Estimated by a model fitted to DFT

Task: estimate the surrogate r²SCAN+rVV10 result for cubic NbN(100) on an orthorhombic Ba3P4(010) substrate (remark: this method failed a lab check: work of separation).
Answer: separation work 0.85 J m⁻²

Q: What does surrogate r²SCAN+rVV10 give for hexagonal Lu(10-11) on a cubic AlSb(110) substrate (remark: this method failed a lab check: work of separation)?
A: The separation work is 2.11 J m⁻².